A fitted model's guesses for materials that may not exist

Calculations on LiLa$_2$AtO$_6$ (space group Cm) with ML-r2SCAN+U yield a CBM effective mass of 1.38 mₑ.
Calculations on interstitial H in VGaS2O2 (space group Cmcm) (in the growth that favours it most) with ML-r2SCAN with HSE06 band edges (remark: further charges may be stable) yield an E$_{form}$ (E$_F$ at midgap) of 0.39 eV.
With ML-r2SCAN+rVV10, we obtain for BeO(11$\bar{2}$0) covered by Zr(0001) (remark: this method failed a lab check) a work of separation of 1.27 J m-2.
With ML-DFT-r2SCAN, we obtain for CdW on amorphous Al2O3 (remark: a learned potential made the glass; this method failed a lab check) an effective work function (EWF) of 3.93 eV.
With an ML model of a dielectric-dependent hybrid + SOC, we obtain for Ba0.5Pb0.5Hf0.75Ti0.25O3/YAlO3 on NaTaO3(001) (remark: this method failed a lab check) a barrier height for electrons going from the first layer to the second layer of 2.68 eV.
Calculations on the (Cu_O + O_Cu) defect complex in Cu$_2$NiO$_3$ (space group C2/c) (charge: 0) with ML-r2SCAN+rVV10 yield an energy required to interchange two atoms on nearby lattice sites of 5.27 eV.
Calculations on zircosulfate (Zr(SO$_4$)$_2$·4H$_2$O) with ML-r2SCAN+rVV10 yield an effective hole mass of 8.0 mₑ.
Calculations on a dilute Cr impurity in bcc columbium with ML-DFT-r2SCAN yield a dissolution energy from the elemental solute of 0.41 eV.
With ML-r2SCAN+rVV10, we obtain for Ge2AsTe4 (space group C2/m) (remark: without LO-TO splitting) an ω$_{max}$(Γ) of 194 cm-1.
With ML-DFT-r2SCAN, we obtain for Ge$_2$TeSe$_2$ (space group Cc) an ion-clamped dielectric constant (r²SCAN) of 6.94.
With ML-r2SCAN with hybrid band edges, we obtain for an amorphous Ti$_{0.8}$Sc$_{0.2}$O$_{1.63}$N$_{0.18}$ gate dielectric on 4H-SiC (remark: a learned potential made the glass; this method failed a lab check) a conduction band offset (insulator relative to the semiconductor) of -0.57 eV.
Calculations on Nb$_2$O$_5$–GeO$_2$ glass (85.2 mol% Nb$_2$O$_5$, 14.8 mol% GeO$_2$) with ML-r2SCAN with HSE06's shift (remark: a learned potential made the glass; this method failed a lab check) yield an estimated Tauc gap of 4.17 eV.
With ML-r2SCAN+rVV10, we obtain for MgPd(110) (Pm$\bar{3}$m)/LaSF(001) (P4/nmm) (remark: this method failed a lab check) a work of separation of 1.02 J m-2.
Calculations on V$_3$Si/AlGaSb$_2$(110) with ML-DFT-r2SCAN yield an energy per unit interface area of 1.18 J m-2.
With ML-r2SCAN+rVV10, we obtain for Pd$_2$B(101) (Pnnm)/SrZrN$_2$(10$\bar{1}$4) (R$\bar{3}$m) (remark: this method failed a lab check) a work of separation of 1.75 J m-2.
With ML-DFT-r2SCAN, we obtain for K$_2$Mg$_3$S$_4$ (0 0 1) (space group P2/c) a γ$_{surf}$ of 0.37 J m-2.
With ML-r2SCAN, quasi-harmonic to first order, we obtain for DyMoC2 (space group Cm) an average linear CTE at room temperature (r2SCAN) of 6.1 10⁻⁶/K.
With ML-r2SCAN+rVV10, we obtain for Ba2ScAlS5 (space group Cmc2_1, No. 36) a CBM effective mass of 0.67 mₑ.
Calculations on Y$_2$MgGeO$_6$ (1 1 0) (space group I$\bar{4}$) with ML-DFT-r2SCAN yield an ionisation energy of 5.76 eV.
With ML-DFT-r2SCAN, we obtain for C$_7$H$_5$LaO$_7$S (space group P$\bar{1}$) an effective hole mass of 7.8 mₑ.
Calculations on Cs$_2$Pt$_3$Se$_4$ (2 0 1) (space group P2$_1$/m) with ML-DFT-r2SCAN yield an ionisation energy of 3.84 eV.
Calculations on the Pd host with Na solute at T = 600 K with ML-DFT-r2SCAN yield a grain boundary segregation free energy of -0.24 eV.
With ML-r2SCAN+rVV10, we obtain for PdSeS (space group P2$_1$2$_1$2$_1$) a r2SCAN-BTE orientationally averaged lattice thermal conductivity at room temperature in the isotopically pure limit of 13.7 W/mK.
With ML-DFT-r2SCAN, we obtain for Cu$_4$Pd$_3$Ru$_3$ (0 0 1) (space group Pmmn) a γ$_{surf}$ of 1.55 J m-2.